Machine-learning estimates, not calculations

We ran ML-estimated HSE06 on Zn on B's site next to Zr on B's site in h-BN [P63/mmc] and found that its pairing energy (positive = bound) for Zn_B⁻ + Zr_B⁻ -> (Zn_B-Zr_B)²⁻ is -0.1 eV.
When the copper-niobium pair (Cu_i–Nb_Hf) in monoclinic HfO2 [P21/c] is calculated with estimated HSE06, the pairing energy (positive = bound) for E_F at midgap is 0 eV.
When the copper-cobalt pair (Cu_i–Co_i) in sapphire (Al2O3) is calculated with surrogate HSE06, the pairing energy (positive = bound) for Co_i³⁺ + Cu_i²⁺ -> (Co_i-Cu_i)⁵⁺ is -1.57 eV.
When the nitrogen-gallium pair (N_i–Ga_Si) in 4H-SiC is calculated with estimated HSE06, the pairing energy (positive = bound) for E_F at the CBM is -0.55 eV.
When the tungsten-tantalum pair (W_Ga–Ta_Ga) in As1 Ga1 is calculated with ML-predicted HSE06, the pairing energy (positive = bound) for Ta_Ga⁰ + W_Ga⁰ -> (Ta_Ga-W_Ga)⁰ is 0.39 eV.
When the potassium-fluorine pair (K_i–F_O) in low quartz (SiO2) is calculated with surrogate HSE06, the pairing energy (positive = bound) for neutral pair from neutral constituents is 4.34 eV.
We ran ML-HSE06 on the nickel-lithium pair (Ni_i–Li_La) in hexagonal La2O3 [P-3m1] and found that its pairing energy (positive = bound) for E_F at the CBM is 0.39 eV.
We ran ML-HSE06 on the titanium-nickel pair (Ti_Si–Ni_Zr) in zircon (ZrSiO4) and found that its pairing energy (positive = bound) for Ni_Zr⁺ + Ti_Si⁺ -> (Ni_Zr-Ti_Si)²⁺ is 0.38 eV.
We ran ML-estimated HSE06 on vanadium in an interstitial position paired with a substitutional tin dopant in Si and found that its pairing energy (positive = bound) for Sn_Si⁰ + vanadium_i⁺ -> (Sn_Si-vanadium_i)⁺ is 0.17 eV.
We ran surrogate HSE06 on the hydrogen-iron pair (H_i–Fe_i) in Mg1 O1 and found that its pairing energy (positive = bound) for neutral pair from neutral constituents is 1.98 eV.
We ran ML-estimated HSE06 on the carbon-lithium pair (C_i–Li_Al) in Al1 N1 and found that its pairing energy (positive = bound) for Li_Al⁻ + C_i²⁺ -> (Li_Al-C_i)⁺ is 3.74 eV.
We ran surrogate HSE06 on the fluorine-nitrogen pair (F_i–N_O) in hexagonal GeO2 and found that its pairing energy (positive = bound) for E_F at the CBM is -0.71 eV.